Estimates for ideal, clean interfaces

Task: estimate the ML-estimated r2SCAN+rVV10 result for P-3m1 Nd2O3(0001) on C2/c BiVO4(11-1).
Answer: work of separation 0.99 J/m²